Machine-learning estimates, not calculations

The nearest-neighbour configuration of Sc substituting for Zr and substitutional In on the Zr site in monoclinic ZrO2 was studied in ML-HSE06, where its binding energy with the Fermi level at the host's own trapped hole's level equals 0.61 eV. Within surrogate HSE06, Ag on Si's site next to Se on Si's site in silicon is found to have a Fermi-level-dependent binding energy at mid-gap of 1.91 eV. Within estimated HSE06, Si at an As site next to Sr on the Ga site in zinc-blende GaAs is found to have an equilibrium binding energy at the conduction band's bottom of -0.55 eV. Within ML-estimated HSE06, the P-on-Si substitution in the first coordination shell of the Mn_i defect in 4H-SiC is found to have a binding energy (attraction positive) for P_Si(+1) + Mn_i(+1) → P_Si–Mn_i(+2) of -0.26 eV. Within surrogate HSE06, a nearest-neighbor pair of a vacant Zn site and Si in place of one Ga atom in InGaZnO4 (P2/m) (an ordered alloy) is found to have a neutral binding energy of 2.4 eV. The nearest-neighbour pair of the N_i defect and Ge occupying one C site in cubic diamond (C) was studied in surrogate HSE06, where its pair binding energy at total charge -1 equals 0.27 eV. A nearest-neighbor pair of a V_Ga vacancy and I replacing a N atom in wurtzite GaN was studied in estimated HSE06, where its energy gain upon I_N(+2) + v_Ga(-1) → I_N–v_Ga(+1) equals 4.35 eV. N on O's site next to a vacancy of O in polar orthorhombic HfO2 was studied in ML-estimated HSE06, where its reaction energy gain for N_O(-1) + v_O(0) → N_O–v_O(-1) equals 0.12 eV. A Cr_i interstitial beside a F atom occupying an O site in β-Ga2O3 was studied in estimated HSE06, where its binding energy of the +2 complex equals -0.38 eV. Within estimated HSE06, C on O's site next to Zr on Y's site in cubic Y2O3 (Ia-3) is found to have a charge-conserving binding energy for C_O(0) + Zr_Y(+1) → C_O–Zr_Y(+1) of 0.69 eV. Within ML-estimated HSE06, a nearest-neighbor pair of zinc at an aluminum site and a sodium atom occupying an aluminum site in sapphire (Al2O3) is found to have a Fermi-level-dependent binding energy at mid-gap of -0.92 eV. The 1NN complex of the P_Mg substitutional defect with one C atom in place of a host O atom in periclase (MgO) was studied in surrogate HSE06, where its binding energy, neutral complex from neutral partners equals 5.14 eV. A Zr atom at an interstitial site beside substitutional F on the O sublattice in Hf0.5Zr0.5O2 in hafnia's polar orthorhombic form, with Hf and Zr in alternate (001) planes was studied in ML-estimated HSE06, where its binding energy with pair and constituents neutral equals 0.76 eV. A complex of a K interstitial and an extra, interstitial K atom in α-quartz SiO2 (P3221) was studied in surrogate HSE06, where its binding energy (Fermi level at mid-gap) equals -0.95 eV. Within ML-HSE06, a complex of Cl on the O site and interstitial Ti in anatase TiO2 is found to have a stabilization energy of the pair in Cl_O(+1) + Ti_i(+2) + 2 e⁻ → Cl_O–Ti_i(+1) of -0.29 eV. F on the Te site next to N on the Te site in zinc-blende ZnTe was studied in surrogate HSE06, where its binding energy of the -2 complex equals 0.02 eV. Within surrogate HSE06, one N atom in place of a host O atom as a nearest neighbour of Mg occupying one Sn site in rutile SnO2 is found to have a fixed-charge binding energy for Mg_Sn(+1) + N_O(0) → Mg_Sn–N_O(+1) of 3.16 eV.